PdLaBaP$_{3}$ (Fmmm, orthorhombic); ML-r2SCAN; imaginary part of the interband dielectric function at 1.5 eV: 10.6
SeIrAl$_{2}$ (Cmcm, orthorhombic); ML-r2SCAN; imaginary part of the interband dielectric function at 1.5 eV: 8.6
W$_{2}$Ir$_{3}$Pd (C2/m, monoclinic); ML-r2SCAN; imaginary part of the interband dielectric function at 1.5 eV: 41.3
In$_{2}$RhLa$_{5}$ (Pbam, orthorhombic); ML-r2SCAN; imaginary part of the interband dielectric function at 1.5 eV: 23.4